Estimates for ideal, clean interfaces

Mo₃Ge(110) [Pm3̄n]/titanium trialuminide (112) [I4/mmm] interface
functional: ML-predicted r²SCAN+rVV10
work of separation per unit area: 4.1 J m⁻²